Surrogate-model predictions

| Compound | Symmetry | System | Method | Remark | Result |
|---|---|---|---|---|---|
| wurtzite AlN | P63mc | nearest-neighbor pair of a K atom at an interstitial site and Ge at an Al site | surrogate HSE06 | shallow levels aren't counted | ε(-1/-2) referenced to the valence band edge 5.5 eV |
| monoclinic HfO2 | - | I occupying one O site directly beside Sn on the Hf sublattice | ML-HSE06 | shallow levels aren't counted | +5/+3 thermodynamic level (from VBM) 0.46 eV |
| baddeleyite (ZrO2) | - | In_Zr substitution paired with a Ti_Zr substitution | ML-predicted HSE06 | shallow levels aren't counted | -1/-2 charge-state transition energy above the VBM 3.98 eV |
| 3C-SiC | F-43m | Cu interstitial beside F substituting for C | estimated HSE06 | shallow levels aren't counted | +2/+1 level relative to the VBM 1.71 eV |
| fluorite CaF2 | - | nearest-neighbour configuration of As on the Ca sublattice and Y on the Ca sublattice | surrogate HSE06 | shallow levels aren't counted | +3/+2 level, VBM-referenced 2.08 eV |
| wurtzite GaN | - | Cd on Ga's site next to Sr on Ga's site | surrogate HSE06 | shallow levels aren't counted | ε(+1/0) referenced to the valence band edge 0.16 eV |
| α-Al2O3 | - | Sr_Al-Zr_Al complex | surrogate HSE06 | shallow levels aren't counted | +2/+1 ionization level above the VBM 0.49 eV |
| Hf0.5Zr0.5O2 in hafnia's polar orthorhombic form, with Hf and Zr in alternate (001) planes | - | Te_O substitutional defect adjacent to one P atom in place of a host O atom | ML-HSE06 | shallow levels aren't counted | +3/+1 level relative to the VBM 2.52 eV |
| cubic Y2O3 | - | nearest-neighbor pair of an extra, interstitial Na atom and La on the Y site | ML-predicted HSE06 | shallow levels aren't counted | ε(+2/+1) above the valence band maximum 0.15 eV |
| zinc-blende ZnTe | - | nearest-neighbour pair of one Be atom in place of a host Zn atom and P at a site normally held by Zn | ML-estimated HSE06 | shallow levels aren't counted | transition level above valence band (+1/-1) 1.23 eV |
| wurtzite BeO | - | Ga occupying one Be site adjacent to a vacant Be site | estimated HSE06 | shallow levels aren't counted | ε(0/-1) referenced to the valence band edge 1.84 eV |